Surrogate-model predictions

Task: estimate the ML-estimated r²SCAN result for Ar migration by the interstitial mechanism in Cu2O (Pn-3m) (cuprite, charge 0).
Answer: migration barrier 0.35 eV

Task: estimate the surrogate HSE06 result for a pair made of La incorporated on the Hf sublattice and the Hf vacancy (La_Hf–V_Hf) in monoclinic hafnium dioxide (P2_1/c, monoclinic) (remark: shallow levels aren't counted).
Answer: transition level below conduction band (-1/-3) 3.55 eV

Q: What does surrogate r²SCAN give for Ba_i migration in tetragonal zirconium oxide (2+ charge state)?
A: The migration barrier is 1.82 eV.

Task: estimate the ML-estimated HSE06 result for As on N's site next to a vacancy of Al in wurtzite AlN (P63mc) (remark: shallow levels aren't counted).
Answer: transition level above valence band (+4/+3) 0.33 eV